Neural-network predictions (not calculations):

tetragonal MnInAl₂ (#129); ML-DFT (r2SCAN); imaginary dielectric function ε2 (interband only) at 0.5 eV 74
hexagonal TmScSi (#187); ML-DFT (r2SCAN); imaginary dielectric function ε2 (interband only) at 0.5 eV 21.5
orthorhombic MgCuZn₄ (#63); ML-DFT (r2SCAN); imaginary dielectric function ε2 (interband only) at 0.5 eV 124
hexagonal Ti₄NiN₃ (#194); ML-DFT (r2SCAN); imaginary dielectric function ε2 (interband only) at 0.5 eV 68
PrMnSi2 (Cmcm); ML-DFT (r2SCAN); imaginary dielectric function ε2 (interband only) at 0.5 eV 44.9
orthorhombic Ca₃Ga₃Zn₂ (#63); ML-DFT (r2SCAN); imaginary dielectric function ε2 (interband only) at 0.5 eV 49
tetragonal Ba₂CuIn (#123); ML-DFT (r2SCAN); imaginary dielectric function ε2 (interband only) at 0.5 eV 47
orthorhombic Sc₂CuGe₆ (#38); ML-DFT (r2SCAN); imaginary dielectric function ε2 (interband only) at 0.5 eV 78
hexagonal Ti₄C₂BiSe (#187); ML-DFT (r2SCAN); imaginary dielectric function ε2 (interband only) at 0.5 eV 55
monoclinic La₃Mg₃Al₇Au₁₇ (#12); ML-DFT (r2SCAN); imaginary dielectric function ε2 (interband only) at 0.5 eV 113
tetragonal Bi₂CuSnSe₄ (#121); ML-r2SCAN+rVV10; imaginary dielectric function ε2 (interband only) at 0.5 eV 15.6
tetragonal Nb₃IrFe₂ (#123); ML-DFT (r2SCAN); imaginary dielectric function ε2 (interband only) at 0.5 eV 92
tetragonal ZrSc₂NaN (#123); ML-DFT (r2SCAN); imaginary dielectric function ε2 (interband only) at 0.5 eV 32.1
orthorhombic Co₅Si₂Sb₅ (#23); ML-DFT (r2SCAN); imaginary dielectric function ε2 (interband only) at 0.5 eV 26.0
tetragonal Co₃P₂ (#115); ML-DFT (r2SCAN); imaginary dielectric function ε2 (interband only) at 0.5 eV 34.2
orthorhombic BiMgAl (#62); ML-DFT (r2SCAN); imaginary dielectric function ε2 (interband only) at 0.5 eV 25.1
rhombohedral Sc₈Si₃Te₄Se (#166); ML-DFT (r2SCAN); imaginary dielectric function ε2 (interband only) at 0.5 eV 2.18
tetragonal Ir₅AgGa₄ (#123); ML-DFT (r2SCAN); imaginary dielectric function ε2 (interband only) at 0.5 eV 41.2
rhombohedral AgCu₂K₄ (#166); ML-DFT (r2SCAN); imaginary dielectric function ε2 (interband only) at 0.5 eV 30.9
hexagonal Sr₂Au₃Al₆ (#189); ML-DFT (r2SCAN); imaginary dielectric function ε2 (interband only) at 0.5 eV 83
hexagonal La₅CoSn₃ (#193); ML-DFT (r2SCAN); imaginary dielectric function ε2 (interband only) at 0.5 eV 37.0
monoclinic Hf₂Bi₃ (#12); ML-DFT (r2SCAN); imaginary dielectric function ε2 (interband only) at 0.5 eV 45.1
tetragonal Y₆Sc₆In₃Rh₂ (#127); ML-DFT (r2SCAN); imaginary dielectric function ε2 (interband only) at 0.5 eV 56
Y2Zr3Al5AgPt3 (Cmc21); ML-DFT (r2SCAN); imaginary dielectric function ε2 (interband only) at 0.5 eV 47